# Output of a DFT surrogate for known or invented materials (not simulated directly)

Compound, Method, Remark, Electron barrier [eV]
orthorhombic Sb2S3(100) with a cubic YRh2(100) overlayer, ML-r2SCAN+rVV10 with HSE06 band edges, this method failed a lab check, 0.74